At the ML-DFT (r2SCAN) level, MgPdZn5 [P4/mmm] shows an ε_2^inter(0.5 eV) of 84. At the ML-DFT (r2SCAN) level, LaZnPtSi [P63mc] shows an ε_2^inter(0.5 eV) of 45.1. At the ML-DFT (r2SCAN) level, Mg9In10CuPt4 [I4mm] shows an ε_2^inter(0.5 eV) of 135. According to ML-DFT (r2SCAN), Hf8Ta8InAg3 [P1] has an ε_2^inter(0.5 eV) of 94. At the ML-DFT (r2SCAN) level, Zr3Ag [Pm-3n] shows an ε_2^inter(0.5 eV) of 80. At the ML-DFT (r2SCAN) level, ZrTaCo3 [Cm] shows an ε_2^inter(0.5 eV) of 80. According to ML-DFT (r2SCAN), Mn12Ge5 [C2/m] has an ε_2^inter(0.5 eV) of 65. According to ML-DFT (r2SCAN), Sr3PtGa5 [P-62m] has an ε_2^inter(0.5 eV) of 39.7. According to ML-DFT (r2SCAN), Sc6AgS4 [Cmcm] has an ε_2^inter(0.5 eV) of 66. At the ML-r2SCAN+rVV10 level, Sc5S6 [F-43m] shows an ε_2^inter(0.5 eV) of 14.6. According to ML-DFT (r2SCAN), Ba2SiGa4Ni3 [P-4m2] has an ε_2^inter(0.5 eV) of 71. According to ML-r2SCAN+rVV10, InSTe2 [P21/m] has an ε_2^inter(0.5 eV) of 11.4. According to ML-DFT (r2SCAN), La2IrY8 [P4/mmm] has an ε_2^inter(0.5 eV) of 60. At the ML-DFT (r2SCAN) level, La2Zr2CoCuSn6 [Pm] shows an ε_2^inter(0.5 eV) of 56. According to ML-DFT (r2SCAN), Y5Rh4Ga [P4/mmm] has an ε_2^inter(0.5 eV) of 82. At the ML-DFT (r2SCAN) level, YSn2 [Cmcm] shows an ε_2^inter(0.5 eV) of 59.